A fitted model's guesses for real and hypothetical materials (not calculations):

| crystal | symmetry | system | theory | remark | result |
|---|---|---|---|---|---|
| CaSr3Br8 | R-3m | - | ML-r2SCAN+rVV10 | - | effective mass of electrons 0.49 m_0 |
| amorphous La47Hf29Al24 oxide | - | - | ML-r2SCAN with HSE06's shift | a learned potential made the glass; this method failed a lab check | estimated Tauc gap 5.54 eV |
| SrFe2O6 | P-31m | - | ML-r2SCAN, without spin-orbit coupling, averaged at 300 K, over all directions | - | direction-averaged hole mass 4.2 m_0 |
| Ag(Pb) alloy at 750 K | - | - | ML-DFT (r2SCAN) | - | free energy change per solute atom on segregation from the bulk to grain boundaries -0.28 eV |
| Ta2Cd3O8 | C2/c, #15 | - | ML-DFT (r2SCAN) | - | static εr 16.0 |
| Cs3Ga2(AsO4)3 | Cmc21 | (110) surface, from the bulk band edges | ML-hybrid DFT (HSE06) | - | VBM depth below vacuum 7.15 eV |
| nickel-cobalt-phosphorus metallic glass (68 at.% Ni, 18 at.% Co and 14 at.% P) | - | - | ML-DFT (r2SCAN) | a learned potential made the glass; the modulus is about 15% above a fully relaxed glass's | modulus of elasticity 126 GPa |
| RhNb6Ti2 | C2/m, #12 | - | ML-DFT (r2SCAN) | - | estimated band gap 0.00 eV |